Estimated by a model fitted to DFT

The Hf interstitial in charge state +4 in Si3N4 (space group P63/m) (β-phase) was studied in ML-HSE06, where its migration barrier equals 0.88 eV.